| compound | symmetry | case | functional | remark | result |
|---|---|---|---|---|---|
| Cd3PI3 | Cmc21 | - | ML-r2SCAN | - | electronic permittivity by r2SCAN 5.3 |
| Si3GeTe2S6 | P41212 | - | ML-r2SCAN | - | electronic permittivity by r2SCAN 5.2 |
| hexagonal TaVCu$_6$Se$_8$ | P6$_3$mc, no. 186 | - | ML-r2SCAN | - | electronic permittivity by r2SCAN 7.1 |
| triclinic Cu$_3$Zn$_2$O$_5$ | P-1, no. 2 | zinc interstitial, defect formation energy minimized over growth conditions | ML-r²SCAN with HSE06 band edges | further charges may be stable | formation energy with Fermi level in mid gap 2.7 eV |
| orthorhombic SnClF | P2$_1$2$_1$2$_1$, no. 19 | (001) face | ML-r2SCAN | - | ionization energy 6.6 eV |
| tetragonal ScZnIn$_2$ | P4/mmm, no. 123 | (221) face | ML-r²SCAN+rVV10 | - | surface energy 1.3 J/m² |
| rhombohedral SrSn(VO$_3$)$_2$ | R-3, no. 148 | oxygen interstitial | ML-r²SCAN with HSE06 band edges | further charges may be stable | transition level above valence band (+1/0) 0.7 eV |
| Co$_{53}$Ta$_{19}$B$_{28}$ metallic glass | - | - | ML-r2SCAN | a learned potential made the glass | formation energy -0.1 eV/atom |